# Predictions of a model fitted to DFT for materials that may not exist

With ML-r2SCAN+rVV10 with HSE06 band edges, we obtain for a Eu substitutional on Zn in Cd2ZnSe2S in Cmc21 (remark: further charges may be stable) a transition level ε(+1/0) measured from the VBM of 0.73 eV.